Estimates, from a fitted model

For each compound: ML-estimated band gap energy [electron volts]; ML-estimated volume per atom [Å³]; ML-estimated Young modulus [gigapascals]
B1.9N0.1O3 (No. 152) is 4.42 9.81 100
Cr2MnGe2S6O is 1.45 18.84 72
Ba(AlSe2)2 is 4.19 28.5 46
Sr2MgW0.4S0.6O6 is 3.63 12.30 170
Y2Te0.51Se2.49 is 1.64 28.4 67
Bi2Hg2O7 is 1.78 14.24 120
LiLa4InO8 is 4.51 14.71 140
In0.75Al0.25Sb is 0.63 32.6 60
Na3Sb0.74As0.26Se4 is 1.99 26.1 19
Ba2MnV2O8 is 2.09 15.45 79
Ho(InS2)3 is 1.19 22.0 72
La2Nd4TiCoS12 is 1.05 21.8 90
Si0.98Ge0.02O2 is 8.50 12.92 90
Ce3CdMo3CN11 is 1.79 14.56 120
Nb0.12Mo0.88S2 is 1.55 17.71 90
TlIn6Ag9O14 is 2.38 14.59 90
Hf2Te0.2S2.8Se is 1.25 23.6 63
Ba8Si4S15 is 3.94 26.3 47
Fe0.2Al1.8O3 is 4.18 9.25 310
NaTb9Zn4Se18 is 1.98 25.5 63
NaGdY2Te5 is 1.21 32.0 46
VCuO2 (No. 166) is 1.77 10.89 150
FeHfO3 is 2.22 11.38 190
Zn2CoSb0.6Ta0.4O6 is 2.30 10.63 200